{"compound": "Cu3GeTeS3", "space_group": "Cm", "method": "ML-r²SCAN", "modulus of elasticity [GPa]": 77}
{"compound": "NiPt6Sb", "space_group": "Fmmm", "method": "ML-r²SCAN", "spontaneous magnetization [T]": 0.115}